Values estimated by a neural network for known or invented materials (not simulated directly).

| formula | symmetry | method | result |
|---|---|---|---|
| GaAl(PO$_4$)$_2$ | R3m | ML-r²SCAN | effective mass (holes) 3.06 m_e |
| ZnWSiO$_5$ | P$\bar{1}$ | ML-r²SCAN+U | effective mass (holes) 2.37 m_e |
| LiInHfCl$_6$ | P$\bar{3}$1c | ML-r²SCAN | effective mass (holes) 0.74 m_e |
| In2BrCl | Amm2 | ML-r²SCAN+rVV10, averaged at 300 K | average effective mass of holes 0.33 m_e |